Estimated by a model fitted to DFT

P63/mmc Tc(0001) on P212121 BaSiO3(001) by surrogate r2SCAN+rVV10 (remark: this method failed a lab check: work of separation) -> W_sep 0.98 J m-2